Estimates for ideal, clean interfaces

With ML-estimated r2SCAN+rVV10, we obtain for a ThTe(110) (Pm-3m)/NaMgAs(101) (P4/nmm) stack (remark: this method failed a lab check: work of separation) a work of separation of 0.8 J/m².
Calculations on Pm-3n Mo3Ga(100) on R-3c TeO3(01-12) with ML-estimated r2SCAN+rVV10 (remark: this method failed a lab check: work of separation) yield a work of separation of 6.1 J/m².
Calculations on Fm-3m Au(110) on P42/mnm CoGa3(111) with ML-estimated r2SCAN+rVV10 yield a work of separation of 2.3 J/m².
Calculations on a ZrRu(100) (Pm-3m)/HfGeTe4(010) (Cmc21) stack with ML-estimated r2SCAN+rVV10 (remark: this method failed a lab check: work of separation) yield a work of separation of 2.5 J/m².